These calculated values have been blurred a little, so none is exact.

In the case of Ca on Y's site next to interstitial H in cubic Y2O3 (Ia-3), the binding energy (positive if they attract) (Ca_Y(0) + H_i(+1) → Ca_Y–H_i(+1)) from approximate PBE0 is about 0.26 eV.
The binding energy (positive if they attract) (As_Te(-1) + P_Te(-1) → As_Te–P_Te(-2)) obtained with approximate HSE for a P dopant on a Te site adjacent to an As dopant on a Te site in sphalerite-type cadmium telluride is about -0.5 eV.
When interstitial H adjacent to a Si dopant on a Ga site in IGZO (P2/m, alloy in an ordered configuration) is treated with approximate PBE0, the binding energy (positive if they attract) (Si_Ga(+1) + H_i(+1) → Si_Ga–H_i(+2)) is about 0.07 eV.
With approximate PBE0, the binding energy (positive if they attract) (Ge_Zr(-2) + Hf_Zr(0) → Ge_Zr–Hf_Zr(-2)) for a Hf dopant on a Zr site adjacent to a Ge dopant on a Zr site in monoclinic zirconia (P2_1/c) is -0.37 eV.
Note that the approximate r²SCAN binding energy (positive if they attract) (v_O(0) + v_O(+1) → v_O–v_O(+1)) for an oxygen divacancy in wurtzite beryllium oxide (P6_3mc) is about 0.54 eV.
The short answer is that the approximate r²SCAN binding energy (positive if they attract) (C_Si(+1) + Ga_Si(0) → C_Si–Ga_Si(+1)) for C on Si's site next to Ga on Si's site in alpha-quartz SiO2 (P3221) (remark: the host may rearrange around C_Si–Ga_Si(+1)) is about 1.29 eV.
